Crystal; Symmetry; Functional; Electron effective mass m* [m_0]
HgZnS2; Cm; ML-DFT-r2SCAN; 0.121